{"formula": "AuGaSiO5", "sg": "Cmcm, no. 63", "xc": "ML-DFT-r2SCAN", "hole effective mass m_p* [mₑ]": 1.97}
{"formula": "ordered Ge0.5Sn0.5Se", "sg": "P2_1, no. 4", "case": "carriers: holes", "xc": "ML-HSE06 with spin-orbit coupling where it matters, averaged at 300 K, over all directions", "⟨m_h*⟩ (HSE06) [mₑ]": 0.50}